Machine-learning estimates, not calculations

Within surrogate HSE06, O in an interstitial position complexed with a Zn monovacancy (O(i)–V(Zn)) in zinc-blende ZnS (No. 216) is found to have an E_bind (> 0 is attractive) for (V(Zn)–O(i))⁰ formed from V(Zn)⁰ + O(i)⁰ of 1.39 eV.
Within ML-estimated HSE06, C in an interstitial position complexed with an In monovacancy (C(i)–V(In)) in zinc-blende InP is found to have an E_bind (> 0 is attractive) for neutral pair from neutral constituents of 3.24 eV.
Fe on Zn's site next to interstitial Fe in zinc-blende ZnSe (F-43m) was studied in ML-predicted HSE06, where its E_bind (> 0 is attractive) for (Fe(Zn)–Fe(i))⁺ formed from Fe(Zn)⁰ + Fe(i)⁺ equals 0.36 eV.
Y replacing In complexed with Ta replacing Zn (Y(In)–Ta(Zn)) in InGaZnO4 (No. 10) (compositionally ordered alloy) was studied in surrogate HSE06 (remark: shallow levels aren't counted), where its (2+/3+) triple donor level above the valence band equals 2.39 eV.
C replacing Zr complexed with Al replacing Zr (C(Zr)–Al(Zr)) in monoclinic ZrO2 was studied in ML-HSE06, where its E_bind (> 0 is attractive) for (Al(Zr)–C(Zr))⁰ formed from Al(Zr)⁰ + C(Zr)⁰ equals 0.98 eV.
Al on Si's site next to interstitial Cr in Si2N2O (Cmc21) was studied in estimated HSE06 (remark: shallow levels aren't counted), where its (0/+) donor level above the valence band equals 2.17 eV.
Within surrogate HSE06, Mn replacing Al complexed with Ca replacing Al (Mn(Al)–Ca(Al)) in 2H-AlN (remark: shallow levels aren't counted) is found to have a (+/2+) double donor level above the valence band of 0.1 eV.
Sn replacing La complexed with N replacing O (Sn(La)–N(O)) in rhombohedral LaAlO3 was studied in ML-predicted HSE06, where its E_bind (> 0 is attractive) for (N(O)–Sn(La))⁴⁺ formed from N(O)³⁺ + Sn(La)⁺ equals 0.59 eV.
Within ML-estimated HSE06, Se on O's site next to interstitial Cu in monoclinic HfO2 (P21/c) (remark: shallow levels aren't counted) is found to have a (2+/4+) transition level above the valence band of 1.34 eV.
Within ML-predicted HSE06, W replacing B complexed with Si replacing B (W(B)–Si(B)) in c-BN (remark: shallow levels aren't counted) is found to have a (2+/3+) triple donor level above the valence band of 1.76 eV.
Within ML-estimated HSE06, N in an interstitial position complexed with F in an interstitial position (N(i)–F(i)) in Si-I is found to have an E_bind (> 0 is attractive) for neutral pair from neutral constituents of 2.43 eV.
The Sn–vacancy pair moving on the C sublattice in 4H-SiC (q = -2) was studied in ML-HSE06, where its migration barrier equals 5.19 eV.